| Crystal | Method | Remark | Conduction band offset Ec(second layer) − Ec(first layer) [eV] |
|---|---|---|---|
| Ga0.125Al0.875Sb/In0.125Al0.375Ga0.5Sb heterojunction, pseudomorphic on Si(001) | ML-HSE06+SOC | this method failed a lab check | 0.13 |
| In0.8125Ga0.1875As0.8125Sb0.1875/AlSb0.8125As0.1875 heterojunction, pseudomorphic on InAs0.75Sb0.25(001) | ML-HSE06+SOC | this method failed a lab check | 1.24 |
| Ga0.75In0.25As/In0.1875Al0.75Ga0.0625As0.875Sb0.125 heterojunction, pseudomorphic on GaAs(001) | ML-HSE06+SOC | this method failed a lab check | 0.39 |
| Al0.875In0.125Sb/Ga0.0625In0.9375P heterojunction, pseudomorphic on GaAs0.3125Sb0.6875(001) | ML-HSE06+SOC | this method failed a lab check | -0.70 |